Estimates for ideal, clean interfaces

Formula; Theory; Remark; Work of separation [J/m²]
hexagonal ThIr5 (10-10)/orthorhombic zirconium monosilicide (010) interface; surrogate r2SCAN+rVV10; -; 4.21
hexagonal scandium diboride (11-20)/cubic iron (111) interface; surrogate r2SCAN+rVV10; -; 3.93
I41/amd Sn(101) on C2/m Ni3Sn4(20-1); surrogate r2SCAN+rVV10; -; 1.94
P42/n Zr3Si(100) on P4/nmm BiOI(001); surrogate r2SCAN+rVV10; this method failed a lab check: work of separation; 1.03
cubic chromium (110)/orthorhombic FeAl6 (001) interface; surrogate r2SCAN+rVV10; -; 3.76
I4/mmm MoSi2(101) on Cmcm BaZnOS(110); surrogate r2SCAN+rVV10; this method failed a lab check: work of separation; 2
Fm-3m Fe3Al(110) on Fm-3m Li2Te(111); surrogate r2SCAN+rVV10; this method failed a lab check: work of separation; 0.8
tetragonal copper dialuminide (110)/hexagonal cobalt (10-10) interface; surrogate r2SCAN+rVV10; -; 3.95